Estimates, from a fitted model

Columns: ML-estimated Debye temperature [kelvin]; ML-estimated melting point [K]; ML-estimated highest phonon frequency [cm⁻¹]; ML-estimated volume per atom [Å³]
MnSb2Zr | 256 1444 210 22.8
LaO (Fm-3m) | 355 2685 308 17.12
Au2Zn | 178 1078 158 16.08
AgCuSb2 | 189 706 177 21.8
CSTi | 499 1687 874 13.17
CoPrYb4 (F-43m, No. 216) | 138 852 164 31.0
CuNi2Se2 | 257 1119 262 15.64
Ca3.13Lu0.87Bi3 | 191 1588 197 31.1
LiPd2SiV | 320 1356 457 13.82
LaRhSn2 | 231 1626 192 23.6
Ga4HfNi | 304 1104 262 15.77
GaN2V3 | 574 1922 607 10.75
Mn2.66Si0.08B1.92Rh5 | 358 1668 493 12.26
Cl6PSe2 | 142 305 597 28.8
Ce2Pb17Rh4 | 141 907 170 26.3
Sb2PdPt | 199 1138 201 20.1
PRhS3 | 238 942 603 20.3
Ge2LaP2 | 337 1381 340 22.0
Pb0.8Sn0.1Se0.9Te0.2 | 160 1039 114 29.4
NbPt2Ge | 171 1576 206 15.57
CoCrPd2 | 360 1560 241 13.67
Ce8Bi0.4Sb1.6S15 (I41cd) | 268 1748 325 24.7
Cu3O12Ru4Zn | 480 1417 659 10.04
Er0.4Y0.6FeO3 | 510 1939 668 11.38
Ge3SmW3 | 337 1932 298 17.32
Au2Mg2Pr | 185 1257 236 21.9
Ga0.7Al0.3 (I41/amd) | 304 471 277 18.11
AsCsNi | 164 1125 307 28.5
CuIr2Te3.6S0.4 | 165 1257 284 22.5
CuO4RbV | 312 1195 910 15.14
Cu2Ag3PO6 | 260 1103 966 12.72
LaPbRh | 199 1559 170 23.5